Estimated by a model fitted to DFT

Crystal & Space group & Case & Functional & Remark & Result \\
\hline
3C-SiC & F-43m & Si on C's site next to Sn on C's site & ML-predicted HSE06 & shallow levels aren't counted & +1/0 transition level relative to the CBM (downward) 1.1 eV \\
ZrO2 & P21/c & migration of interstitial nickel, monoclinic, charge +1 & estimated r2SCAN & - & migration barrier 2.54 eV \\
HfO2 & Pca21 & complex of the Nb_Hf substitutional defect and Sc on the Hf sublattice at nearest-neighbour separation & ML-predicted HSE06 & - & pair binding energy (Nb_Hf(-2) + Sc_Hf(-1) → Nb_Hf–Sc_Hf(-3)) -0.17 eV \\